| compound | space group | functional | result |
|---|---|---|---|
| Sr$_{4}$Bi$_{2}$SeO$_{13}$ | R3, rhombohedral | ML-r²SCAN | enthalpy of formation -1.82 eV/atom |
| Ir4Pt5Ge | P4/mmm | ML-r²SCAN | plasma frequency 5.66 eV |